Surrogate-model predictions

With ML-estimated HSE06, we obtain for the Ag_Y-Se_O pair in cubic Y2O3 in Ia-3 a pair binding energy (Ag_Y(-2) + Se_O(0) → Ag_Y–Se_O(-2)) of 1.03 eV.

With estimated HSE06, we obtain for substitutional hafnium on the indium sublattice next to molybdenum in place of one indium atom in zinc-blende InP a complex binding energy for total charge +3 of -0.53 eV.

With surrogate HSE06, we obtain for the +2 state of Se in interstitial configuration in CaF2 (fluorite-type) a migration barrier of 1.48 eV.

Calculations on the +2 state of N-site Te with an adjacent N vacancy in wurtzite AlN with surrogate r2SCAN yield a migration barrier of 4.87 eV.

Calculations on the Ta_Zr-W_Hf complex in HfZrO4 in Pc (an ordered alloy) with ML-estimated HSE06 (remark: shallow levels aren't counted) yield a E(+2/+1) − E_VBM of 3.33 eV.

Calculations on interstitial copper diffusion in Si2N2O in Cmc21 (orthorhombic, charge -1) with ML-r2SCAN yield a migration barrier of 0.4 eV.

With ML-estimated HSE06, we obtain for the Cd-on-Zr substitution adjacent to a single Cl atom replacing O in monoclinic ZrO2 a binding energy (positive if they attract) (Cd_Zr(0) + Cl_O(+1) → Cd_Zr–Cl_O(+1)) of 1.33 eV.

Calculations on the Ga_Si-N_Si complex in zinc-blende SiGe in F-43m (an ordered alloy) with surrogate HSE06 (remark: shallow levels aren't counted) yield a position of the 0/-1 level above the VBM of 0.71 eV.